Approximate values from a learned model for real and hypothetical materials (not simulated directly):

Formula  Symmetry  Theory  Remark  Result
B2Ge3Te6  R-3m  ML-r2SCAN+rVV10  -  effective hole mass 0.3 m₀
Ag4CdSi2S7(13-3) surface  Cc  ML-r2SCAN meta-GGA  -  surface energy 0.3 J m-2
ML HfS2 supported on Al(111)  -  ML-r2SCAN+rVV10 with HSE06 band edges  this method failed a lab check  n-SBH 0.3 eV
Pr5Ge3C  P6_3/mcm  ML-r2SCAN, quasi-harmonic to first order  -  αV/3 at 300 K (r2SCAN) 11 ×10⁻⁶ K⁻¹
Cs2Li(SeO4)2·6H2O  P2_1/c  ML-HSE06 hybrid DFT  -  predicted VBM–CBM gap 5.5 eV
BiNbSe2  R-3m  ML-r2SCAN meta-GGA  -  bulk modulus K 68 GPa
ZnAl2O4(001)/CuAu(101) interface  -  ML-r2SCAN+rVV10  this method failed a lab check  interfacial cleavage energy 0.8 J m-2